Estimated by a model fitted to DFT

According to ML-estimated r2SCAN+rVV10, a Bi3Se4(0001) [R-3m]/BaSiO3(001) [P212121] stack (remark: this method failed a lab check: work of separation) has a work of separation of 0.2 J m-2.
At the ML-estimated r2SCAN+rVV10 level, β-YF3-structured YF3(111) covered by Na(110) (remark: this method failed a lab check: a work of adhesion's change between two substrates) shows a work of separation of 0.6 J m-2.
According to ML-estimated r2SCAN+rVV10, calcium hexaboride-structured LaB6(111) covered by Hf(0001) (remark: this method has passed no lab check, and failed one on pairs that react) has a work of separation of 3.1 J m-2.
According to ML-estimated r2SCAN+rVV10, a LaMg(100) [Pm-3m]/SrAs(10-10) [P-62m] stack (remark: this method failed a lab check: work of separation) has a work of separation of 1.4 J m-2.
At the ML-estimated r2SCAN+rVV10 level, a Pt3Ge2(100) [Pnma]/SrSn(010) [Cmcm] stack shows a work of separation of 2 J m-2.
According to ML-estimated r2SCAN+rVV10, ilmenite-structured MgTiO3(0001) covered by Mo(110) (remark: this method failed a lab check: a work of adhesion's change between two substrates) has a work of separation of 1.4 J m-2.
At the ML-estimated r2SCAN+rVV10 level, a CuAl(001) [C2/m]/TiAl(001) [P4/mmm] stack shows a work of separation of 4.7 J m-2.
At the ML-estimated r2SCAN+rVV10 level, a Cu3Al(100) [Pmmn]/SrCaSi(100) [Pnma] stack (remark: this method failed a lab check: work of separation) shows a work of separation of 1.4 J m-2.
At the ML-estimated r2SCAN+rVV10 level, MoSi-terminated A15-structured Mo3Si(001) covered by Mo(110) (remark: this method has passed no lab check, and failed one on pairs that react) shows a work of separation of 4.9 J m-2.
According to ML-estimated r2SCAN+rVV10, a Ca(111) [Fm-3m]/V3Sn(100) [Pm-3n] stack has a work of separation of 2.1 J m-2.
According to ML-estimated r2SCAN+rVV10, a NbIr(110) [P4/mmm]/Sn(101) [I41/amd] stack has a work of separation of 3.1 J m-2.
At the ML-estimated r2SCAN+rVV10 level, an YSi2(10-10) [P6/mmm]/PrPt2(111) [Fd-3m] stack shows a work of separation of 3.1 J m-2.
According to ML-estimated r2SCAN+rVV10, a Ba3SnO(100) [Pm-3m]/MoO3(100) [Pnma] stack (remark: this method failed a lab check: work of separation) has a work of separation of 2.4 J m-2.
At the ML-estimated r2SCAN+rVV10 level, P4/nmm BiOI(001) on R-3m CdCl2(0001) shows a work of separation of 0.2 J m-2.
At the ML-estimated r2SCAN+rVV10 level, a Bi2Ru2O7(111) [Fd-3m]/FePt(101) [P4/mmm] stack shows a work of separation of 1.9 J m-2.
According to ML-estimated r2SCAN+rVV10, a Pr2O2Se(0001) [P-3m1]/RbBr(100) [Fm-3m] stack has a work of separation of 0.3 J m-2.